Sn (space group I41/amd), dilute Bi solute by ML-r2SCAN meta-GGA => solution energy relative to the elemental solute 0.23 eV
Fe8Rh3RuO16 (space group I-4, no. 82), neutral V_O defect, O-rich by ML-r2SCAN meta-GGA => energy of formation 3.60 eV
Na2AgPt3 (space group R-3m) by ML-r2SCAN meta-GGA => enthalpy of formation -0.32 eV per atom
Ti2O2F3 (space group Cc, no. 9), (001)-oriented surface, from the bulk band edges by ML-HSE06 hybrid DFT => ionization energy 5.78 eV
Ba3Sc2O5I2 (space group I4/mmm, no. 139) by ML-HSE06+D3 => enthalpy of formation -3.11 eV per atom
a-Si0.9Dy0.1O1.95–GaN interface by ML-r2SCAN with hybrid band edges (remark: a learned potential made the glass; this method failed a lab check; 4f levels left out) => conduction band offset (Si0.9Dy0.1O1.95 minus GaN) 3.78 eV
RbRuF4 (space group Amm2) by ML-HSE06 hybrid DFT => predicted energy band gap 2.37 eV
CaMg2Sb2 (0001) (P-3m1)/Sr2Nb2O7 (010) (Cmc21) interface by ML-r2SCAN+rVV10 with HSE06 band edges => VBO (CaMg2Sb2 − Sr2Nb2O7) 4.10 eV
Fe2BaAs2 (space group P21/m, no. 11), (10-2)-oriented surface by ML-r2SCAN meta-GGA => WF 3.24 eV
Co4AuSe8 (space group F-43m, no. 216) by ML-r2SCAN meta-GGA => bare plasma frequency ωpl 2.38 eV
Ti3Pt5/GaN (000-1) by ML-r2SCAN meta-GGA => interface energy E_int 1.50 J m⁻²
AlAsO4 (0001) (P3121)/SrV2O6 (100) (Pnma) interface by ML-r2SCAN+rVV10 with HSE06 band edges => VBO (AlAsO4 − SrV2O6) 1.32 eV
Pmc21 AlGaN2(100) [wurtzite (11-20)] on P-421m BaTe3(001) by ML-r2SCAN+rVV10 (remark: this method failed a lab check) => work of separation 0.66 J m⁻²
HfZr2ScZn2Al3 (space group Amm2, no. 38) by ML-r2SCAN meta-GGA => bare plasma frequency ωpl 2.83 eV
palladium(IV) oxide (space group P-3m1, no. 164) by ML-r2SCAN meta-GGA => εs 12.8
a-B0.263C0.5N0.237:H (24 at.% H, ρ = 2.949 g/cm³) by ML-r2SCAN+rVV10 (remark: a learned potential made the glass) => formation energy relative to the pure elements 0.07 eV per atom
Sc3InTe6 (space group Pnnm, no. 58), (010)-oriented surface by an ML model of the study of adsorption in HSE06 (starting from r2SCAN+rVV10's structures) => O adsorption energy (HSE06) -0.34 eV
BaLiTl5BiBrCl10 (space group P1, no. 1) by ML-r2SCAN+rVV10 => hole mass 1.63 m0
β-(AlxGa1−x)2O3 (x = 0.75)/β-AlxIn1−xGaO3 (x = 0.5) interface, coherently strained to (010)-oriented β-Al1.5Ga0.5O3 by an ML model of a dielectric-dependent hybrid + SOC (remark: this method failed a lab check) => CBO (β-Al0.5In0.5GaO3 − β-Al1.5Ga0.5O3) -1.81 eV
Si8Pd3Pt5Rh2W2 (space group Pbam, no. 55) by ML-HSE06 hybrid DFT => predicted energy band gap 0.00 eV
molybdenum sulfoselenide (space group P63mc, no. 186), F_S defect by ML-r2SCAN+rVV10 with HSE06 band edges (remark: further charges may be stable) => ε(+/0) − Ev 0.53 eV
Ba2CuRuO6 (space group P4/mmm, no. 123), neutral V_O defect, O-rich by ML-r2SCAN meta-GGA => energy of formation 0.65 eV
BaYCuSeS2 (space group Cmcm, no. 63) by ML-r2SCAN meta-GGA => enthalpy of formation -1.92 eV per atom
LaCo (space group Pm-3m) by ML-r2SCAN meta-GGA => enthalpy of formation 0.13 eV per atom
NbPdAg2 (space group P2/m, no. 10) by ML-r2SCAN meta-GGA => predicted energy band gap 0.00 eV
ordered K1.75Rb0.25NpSc2S6 (space group C2/m, no. 12) by ML-r2SCAN meta-GGA => r2SCAN-calculated ε_inf 5.24
Ca2ZrIr4Ge3 (space group I4mm, no. 107) by ML-GGA-PBEsol => shear elastic modulus 61 GPa
Ca2CdSb (space group Amm2, no. 38) by ML-r2SCAN+rVV10 => bare plasma frequency ωpl 2.49 eV
In2BiAs (space group Fd-3m, no. 227) by ML-r2SCAN+rVV10 => bare plasma frequency ωpl 2.32 eV
CaRh6Si3As (space group P-6m2, no. 187), (10-11)-oriented surface by ML-RPBE => energy of adsorption of CO (GGA-RPBE) -2.10 eV
TiNbSn (space group Ia-3d, no. 230) by ML-r2SCAN meta-GGA => enthalpy of formation -0.27 eV per atom
LiMgAsSe4 (space group Pnma, no. 62), (101)-oriented surface, from the bulk band edges by ML-r2SCAN meta-GGA => ionization energy 5.67 eV